Values estimated by a neural network for real and hypothetical materials (not first-principles results).

With ML-r²SCAN with hybrid band edges, we obtain for a-Al<sub>0.7</sub>Ca<sub>0.3</sub>O<sub>1.35</sub> on a SiGe<sub>3</sub> substrate (remark: a learned potential made the glass; this method failed a lab check) an electron tunneling barrier of 2.49 eV.